ML estimates (not simulated directly):

When amorphous In14Si8Te78 is calculated with ML-r2SCAN (remark: a learned potential made the glass), the ε(0) is 25.8.

We ran ML-r²SCAN+rVV10 with HSE06 band edges on an orthorhombic V2B3 (010) contact on monoclinic Cu2SnS3 (010) (remark: this method failed a lab check) and found that its electron injection barrier is -0.05 eV.